Estimated by a model fitted to DFT

estimated r2SCAN+rVV10 run on Cmcm NbB(010) on Im-3m Fe(100) finished: W_sep = 4.26 J/m2
estimated r2SCAN+rVV10 run on pyrochlore bismuth ruthenate (111) on rhombohedral antimony telluride (0001) (remark: this method failed a lab check: work of separation) finished: W_sep = 0.63 J/m2
estimated r2SCAN+rVV10 run on calcium(111)/C-terminated Ti3AlC(001) (antiperovskite type) interface (remark: this method has passed no lab check, and failed one on pairs that react) finished: W_sep = 1.63 J/m2
estimated r2SCAN+rVV10 run on cubic Pd3Sn(111) on tetragonal SrCu2O2(100) (remark: this method failed a lab check: work of separation) finished: W_sep = 1.42 J/m2
estimated r2SCAN+rVV10 run on CuPd(110) on PdCoO2(01−11) (delafossite structure) (remark: this method has passed no lab check, and failed one on pairs that react) finished: W_sep = 2.41 J/m2
estimated r2SCAN+rVV10 run on tetragonal Zr2Ni(110) on hexagonal chromium aluminum carbide (0001) finished: W_sep = 4.33 J/m2
estimated r2SCAN+rVV10 run on rhombohedral sodium bifluoride (01-12) on rhombohedral magnesium cyanamide (01-12) finished: W_sep = 0.89 J/m2
estimated r2SCAN+rVV10 run on vanadium(110)/strontium oxide (110) (rock salt type) interface (remark: this method failed a lab check: a work of adhesion's change between two substrates) finished: W_sep = 1.96 J/m2
estimated r2SCAN+rVV10 run on tetragonal V8N(100) on trigonal lanthanum oxide (01-11) (remark: this method failed a lab check: work of separation) finished: W_sep = 1.69 J/m2
estimated r2SCAN+rVV10 run on Pm-3m ScPt3(100) on Fd-3m HfMo2(100) finished: W_sep = 5.1 J/m2
estimated r2SCAN+rVV10 run on orthorhombic hafnium disilicide (021) on rhombohedral Ba3W2O9(11-23) (remark: this method failed a lab check: work of separation) finished: W_sep = 0.89 J/m2
estimated r2SCAN+rVV10 run on hexagonal copper(II) sulfide (0001) on tetragonal MnGa(001) finished: W_sep = 3.28 J/m2